At the ML-r²SCAN level, monoclinic Ga<sub>2</sub>Hf<sub>2</sub>C (Pc) shows a resistivity at 300 K of 28 μΩ cm.
At the ML-r²SCAN level, tetragonal In<sub>8</sub>IrSc<sub>2</sub> (P4/mmm) shows a resistivity at 300 K of 21 μΩ cm.
According to ML-GGA-PBEsol, monoclinic Pt<sub>6</sub>Pd<sub>4</sub>Ir<sub>3</sub>Fe<sub>44</sub>V<sub>3</sub> (C2/c) has a resistivity at 300 K of 26 μΩ cm.
At the ML-r²SCAN level, orthorhombic Ni<sub>2</sub>Nb (Cmcm) shows a resistivity at 300 K of 23 μΩ cm.
According to ML-r²SCAN, hexagonal SnAgY (P6<sub>3</sub>mc) has a resistivity at 300 K of 31 μΩ cm.
According to ML-r²SCAN, monoclinic AuZnBa (C2/c) has a resistivity at 300 K of 54 μΩ cm.
According to ML-r²SCAN, Cu2VWO6 (P3m1) has a resistivity at 300 K of 113 μΩ cm.
At the ML-r²SCAN level, trigonal Ga<sub>6</sub>Cr<sub>2</sub>V<sub>2</sub>Nb<sub>3</sub>Mn<sub>2</sub>Hf (P-3m1) shows a resistivity at 300 K of 95 μΩ cm.
At the ML-r²SCAN level, orthorhombic GaGe (Immm) shows a resistivity at 300 K of 18 μΩ cm.
According to ML-GGA-PBEsol, LaCa2Zn2 (Cmmm) has a resistivity at 300 K of 52 μΩ cm.
At the ML-r²SCAN level, trigonal SnNi<sub>3</sub>Cu<sub>4</sub>Hf<sub>4</sub> (P-3m1) shows a resistivity at 300 K of 62 μΩ cm.
At the ML-GGA-PBEsol level, hexagonal titanium diboride (P6/mmm) shows a resistivity at 300 K of 6 μΩ cm.
According to ML-PBEsol + spin-orbit coupling, tetragonal Bi<sub>2</sub>Hg<sub>3</sub>NiMg (I4/mcm) has a resistivity at 300 K of 57 μΩ cm.
According to ML-r²SCAN, CoNi7Sb6Pt3Rh3 (P-6m2) has a resistivity at 300 K of 36 μΩ cm.
According to ML-PBEsol + spin-orbit coupling, tetragonal PbIn<sub>5</sub>Si (P-4m2) has a resistivity at 300 K of 25 μΩ cm.
At the ML-r²SCAN level, HfVCo2Cu2 (Cmcm) shows a resistivity at 300 K of 34 μΩ cm.
According to ML-r²SCAN, orthorhombic Pt<sub>3</sub>Co<sub>11</sub>V<sub>6</sub>Zr<sub>13</sub> (Cmmm) has a resistivity at 300 K of 74 μΩ cm.
At the ML-r²SCAN level, monoclinic Au<sub>5</sub>Pd<sub>5</sub>Cr<sub>2</sub> (C2/m) shows a resistivity at 300 K of 21 μΩ cm.
According to ML-r²SCAN, tetragonal Ca<sub>10</sub>Ga<sub>6</sub>As<sub>9</sub>Rh<sub>15</sub> (I-4m2) has a resistivity at 300 K of 69 μΩ cm.
According to ML-r²SCAN, tetragonal CuPd<sub>4</sub> (I4/m) has a resistivity at 300 K of 13 μΩ cm.
According to ML-GGA-PBEsol, hexagonal Cr<sub>4</sub>Ti<sub>6</sub>Th<sub>2</sub>Si<sub>9</sub> (P6mm) has a resistivity at 300 K of 143 μΩ cm.
At the ML-r²SCAN level, hexagonal NiMg<sub>2</sub> (P6<sub>2</sub>22) shows a resistivity at 300 K of 19 μΩ cm.
According to ML-r²SCAN, Re3DyC2 (No. 187) has a resistivity at 300 K of 49 μΩ cm.
At the ML-PBEsol + spin-orbit coupling level, orthorhombic PdSrSb<sub>2</sub> (Cmcm) shows a resistivity at 300 K of 36 μΩ cm.